Machine-learning estimates, not calculations

{"formula": "α-quartz GeO2", "sg": "P3121", "case": "nearest-neighbour configuration of substitutional Na on the Ge site and a single Ni interstitial", "xc": "surrogate HSE06", "charge-neutral pair binding energy [eV]": 4.85}
{"formula": "corundum (Al2O3)", "case": "V_O defect directly beside Fe substituting for Al", "xc": "surrogate HSE06", "remark": "shallow levels aren't counted", "position of the -1/-2 level above the VBM [eV]": 7.07}
{"formula": "WS2", "sg": "P63/mmc", "case": "As interstitial [0], bulk 2H", "xc": "ML-predicted HSE06", "rate-limiting migration barrier [eV]": 0.95}
{"formula": "wurtzite GaN", "sg": "P63mc", "case": "S on N's site next to Y on Ga's site", "xc": "ML-predicted HSE06", "stabilization energy of the pair in S_N(+1) + Y_Ga(0) → S_N–Y_Ga(+1) [eV]": -0.15}